Calculated results with some random noise added

- La2O3, Zn(i), q = 0, hexagonal: approximate HSE06 migration barrier (within the (0 0 1) plane) 0.92 eV
- alpha-quartz SiO2 [P3221], nearest-neighbour configuration of one Zr atom in place of a host Si atom and S at a site normally held by O: approximate HSE06 (remark: some electrons of S_O–Zr_Si(-2) may be the host's own) -1/-2 level relative to the VBM 6.77 eV
- LaAlO3 (LAO) [R-3c], interstitial vanadium diffusion, rhombohedral, charge state +2, unpaired electrons: 3: approximate r²SCAN migration barrier Em in the [1 2 -1] direction 0.98 eV
- sapphire (Al2O3), nearest-neighbour configuration of N at a site normally held by O and the N-on-O substitution: approximate HSE06 energy released by the reaction N_O(-1) + N_O(-1) → N_O–N_O(-2) -0.78 eV
- zinc-blende SiGe, nearest-neighbour pair of an interstitial O atom and Sn at a site normally held by Ge, an ordered alloy: approximate HSE06 (remark: Sn_Ge–O_i(0) can rearrange into a lower defect; Sn_Ge(0) can rearrange into a lower defect) neutral-state association energy -0.55 eV
- HfSiO4 [I41/amd], P substituting for Si next to the Y-on-Hf substitution: approximate HSE06 pair binding energy (P_Si(+1) + Y_Hf(-1) → P_Si–Y_Hf(0)) 0.81 eV
- monoclinic HfO2, Ca on Hf's site next to interstitial H: approximate HSE06 fixed-charge binding energy for Ca_Hf(-2) + H_i(-1) → Ca_Hf–H_i(-3) -0.58 eV
- HfZrO4 [Pc], single Ta atom replacing Hf with Mg occupying one Hf site as its nearest neighbour, an ordered alloy: approximate HSE06 (remark: the host may rearrange around Mg_Hf–Ta_Hf(+2); the host may rearrange around Mg_Hf(+1); a lower state of Mg_Hf(+1) may be missing) fixed-charge binding energy for Mg_Hf(+1) + Ta_Hf(+1) → Mg_Hf–Ta_Hf(+2) -0.09 eV
- zinc-blende GaAs, first-neighbour pair formed by a single Te atom replacing As and the Ga monovacancy: approximate HSE06 (remark: v_Ga can rearrange into a lower defect) charge-conserving binding energy for Te_As(+1) + v_Ga(-3) → Te_As–v_Ga(-2) 1.3 eV
- Si-I, complex of Sn at a Si site and an O atom at an interstitial site: approximate HSE06 binding energy (Fermi level at the valence band's top) -0.09 eV
- beta-SiC, single B atom replacing C and Al on the Si sublattice side by side: approximate HSE06 (remark: at or just beyond a band edge in HSE06) energy of the +1/0 transition above the valence band top -0.19 eV
- wurtzite ZnO, Mg_Zn-V_O complex: approximate HSE06 binding energy (Fermi level at mid-gap) -0.15 eV